Estimates from a network trained on simulations for real and hypothetical materials (not simulated directly):

Calculations on amorphous Al<sub>0.46</sub>B<sub>0.3</sub>Ca<sub>0.24</sub>O<sub>1.24</sub>N<sub>0.093</sub> with ML-r²SCAN with HSE06's shift (remark: a learned potential made the glass; this method failed a lab check) yield a predicted band gap energy by the Tauc method of 5.75 eV. With an ML model of the study of adsorption in HSE06+D4 (starting from r²SCAN+rVV10's structures), we obtain for LiY<sub>4</sub>AlSi<sub>2</sub>(100) in No. 140 an O adsorption energy (HSE06+D4) of -3.35 eV. With ML-r²SCAN+rVV10, we obtain for monolayer MoSe<sub>2</sub> contacted by TiTe<sub>2</sub> an unrelaxed work of adhesion of 0.28 J m-2. Calculations on Ga<sub>4</sub>SeS<sub>4</sub> in No. 18 with ML-hybrid DFT (HSE06) yield an electronic part of the relative permittivity (ε<sub>el</sub>) of 5.84. With ML-r²SCAN+U, with HSE06's ε∞, we obtain for FrPuSbO<sub>6</sub> in No. 74 a static k value of 15.4. Calculations on antisite Cs on the Hg sublattice in CsErHgTe<sub>3</sub> in No. 63 with ML-r²SCAN+rVV10 with HSE06 band edges (remark: further charges may be stable; 4f levels left out) yield a charge-state transition level (+1/0) referenced to the VBM of 0.29 eV. Calculations on the dilute limit of Ag doping in gold with ML-DFT (r2SCAN) yield a solution enthalpy referenced to the pure solute element of -0.20 eV. With an ML model of a dielectric-dependent hybrid + SOC, we obtain for the Ba<sub>0.5</sub>Sr<sub>0.5</sub>Hf<sub>0.5</sub>Sn<sub>0.5</sub>O<sub>3</sub>/Pb<sub>0.5</sub>Ca<sub>0.5</sub>ZrO<sub>3</sub> heterojunction, strained to SrZr<sub>0.25</sub>Sn<sub>0.75</sub>O<sub>3</sub> (001) (remark: this method failed a lab check) an E<sub>v</sub>(Ba<sub>0.5</sub>Sr<sub>0.5</sub>Hf<sub>0.5</sub>Sn<sub>0.5</sub>O<sub>3</sub>) - E<sub>v</sub>(Ca<sub>0.5</sub>Pb<sub>0.5</sub>ZrO<sub>3</sub>) of -1.61 eV. Calculations on Zr<sub>4</sub>TaC<sub>5</sub> in No. 139 with ML-DFT (r2SCAN) (remark: without LO-TO splitting) yield a maximum zone-center phonon frequency (no LO-TO splitting) of 668 cm^-1. Calculations on Cd<sub>3</sub>Zn<sub>3</sub>(BO<sub>3</sub>)<sub>4</sub> in No. 146 with ML-DFT (r2SCAN) yield a conduction-band effective mass of 0.43 mₑ. With ML-DFT (r2SCAN), we obtain for SmTiO2N in Pmn21 a conduction-band effective mass of 1.13 mₑ. Calculations on amorphous Bi<sub>0.74</sub>Hf<sub>0.26</sub>O<sub>0.336</sub>N<sub>0.863</sub> with ML-DFT (r2SCAN) (remark: a learned potential made the glass) yield a static k value of 28.3. Calculations on amorphous As<sub>21</sub>Ga<sub>8</sub>Se<sub>53</sub>S<sub>18</sub> with ML-hybrid DFT (HSE06) (remark: a learned potential made the glass) yield a predicted E<sub>g</sub> (without band tails) of 2.08 eV. Calculations on Ba2NiF6 in Cmce with ML-r²SCAN+U+rVV10 yield a predicted E<sub>gap</sub> of 4.80 eV. Calculations on the ScB<sub>12</sub>(111)/V<sub>2</sub>B<sub>3</sub>(010) interface with ML-r²SCAN+rVV10 (remark: this method failed a lab check) yield an ideal work of separation of 5.85 J m-2. Calculations on Mg<sub>5</sub>Ga<sub>3</sub>(111) in No. 140 with ML-DFT (r2SCAN) yield a vacuum work function of 3.82 eV.